Predictions of a model fitted to DFT for real and hypothetical materials (not simulated directly)

## Pd-Zn compound PdZn in P4/mmm, #123, (211) face
ML-r²SCAN results
work function φ: 4.39 eV

## silicon magnesium oxynitride glass (Mg/(Si+Mg) = 0.21, N/(N+O) = 0.26)
ML-r²SCAN results
remark: a learned potential made the glass
energy of formation: -2.36 eV/atom

## film of R-3m KErS2(10-14) on P-4m2 CdZnTe2(100) [zincblende (110)]
ML-r2SCAN+rVV10 results
remark: this method failed a lab check
separation work: 0.37 J m-2

## bismuth aluminum silicon tungsten oxynitride glass (Al/(Bi+Al+Si+W) = 0.23, Si/(Bi+Al+Si+W) = 0.23, W/(Bi+Al+Si+W) = 0.07, N/(N+O) = 0.31)
ML-r2SCAN+rVV10 results
remark: a learned potential made the glass
formation energy E_f: -1.80 eV/atom

## Ca2Al2CoSn4O14 in C2/c
ML-HSE results
E_f: -2.22 eV/atom

## Ba6Pt2P (barium platinum phosphide) in C2/m, #12, Pt–Ba antisite pair, charge: 0
ML-r²SCAN results
defect formation energy E_form of a closely spaced antisite pair: 3.55 eV

## Ti3Ag/amorphous ZrO2 interface
ML-r²SCAN results
remark: a learned potential made the glass
work of separation W_sep without relaxation: 3.63 J m-2

## film of I-4 Ni3P(110) on Pa-3 MgSe2(110)
ML-r2SCAN+rVV10 results
remark: this method failed a lab check
separation work: 1.33 J m-2

## TaSi2 on F-terminated diamond(111)
ML-r2SCAN with HSE06 band edges results
remark: this method failed a lab check
Ec − EF at the interface: 0.85 eV

## interface of LaScO3 with La0.5Bi0.5Al0.25Sc0.75O3 grown on KTa0.25Nb0.75O3(001)
an ML model of a dielectric-dependent hybrid + SOC results
remark: this method failed a lab check
valence band offset Ev(LaScO3) − Ev(La0.5Bi0.5Al0.25Sc0.75O3): -0.82 eV

## MgBSe4 in C2
ML-r2SCAN+rVV10 results
E_f: -0.50 eV/atom

## Ga0.29As0.06Te0.53Se0.12 glass
ML-r2SCAN+D3 results
remark: a learned potential made the glass
estimated band gap excluding tail states: 1.18 eV

## NdTaO4 (neodymium tantalum oxide) in P2/c, #13
ML-r2SCANh results
electronic part of the relative permittivity (εel): 4.13

## K2SnBr4·H2O in Pnma, (011) surface
ML-r²SCAN results
γ_surf: 0.12 J m-2

## amorphous Zr59Zn27Ge14 oxide
ML-r2SCAN+rVV10 results
remark: a learned potential made the glass
formation energy E_f: -2.96 eV/atom

## Fm-3m Li2S(110)/Cmcm Al2TiO5(010) heterojunction
ML-r2SCAN+rVV10 with HSE06 band edges results
valence band offset Ev(Li2S) − Ev(Al2TiO5): 2.13 eV